| Crystal | Space group | System | Theory | Surface energy γ [J/m²] |
|---|---|---|---|---|
| monoclinic HfN$_2$C$_2$ (10$\bar{1}$) | C2/c, #15 | - | ML-r²SCAN | 0.64 |
| trigonal NaPrCd$_2$S$_4$ (sodium praseodymium cadmium sulfide) | P$\bar{3}$m1, #164 | (11$\bar{2}$2)-oriented surface | ML-r2SCAN+rVV10 | 0.67 |